Estimated by a model fitted to DFT

Calculations on tetragonal FePt(001) on bcc Nb(110) with ML-estimated r2SCAN+rVV10 yield an ideal work of separation (W_sep) of 5.51 J m⁻².
With ML-estimated r2SCAN+rVV10, we obtain for Pm-3m CuAu3(100) on R-3m SmSI(0001) (remark: this method failed a lab check: work of separation) an ideal work of separation (W_sep) of 0.49 J m⁻².